Rough figures, taken from calculations and perturbed at random

When a defect pair of a niobium-on-hafnium substitution and an oxygen vacancy in monoclinic hafnium(IV) oxide (P2<sub>1</sub>/c) is calculated with approximate HSE06, the transition level above valence band (0/-1) is 4.75 eV. When a defect pair of a selenium-on-arsenic substitution and interstitial hydrogen in zinc-blende gallium monoarsenide is calculated with approximate HSE06, the transition level above valence band (+2/0) is 0.46 eV. When a defect pair of a carbon-on-gallium substitution and a gallium vacancy in hexagonal gallium mononitride is calculated with approximate HSE06, the transition level above valence band (-1/-2) is 2.1 eV. We ran approximate HSE06 on C on Si's site next to O on N's site in β-Si3N4 (P63/m) (remark: some electrons of C_Si–O_N(-3) may be the host's own; C_Si–O_N(-7) can rearrange into a lower defect; the host may rearrange around C_Si–O_N(-7); C_Si–O_N(-7) may not be converged; some electrons of C_Si–O_N(-7) may be the host's own) and found that its transition level above valence band (-3/-7) is 5.93 eV.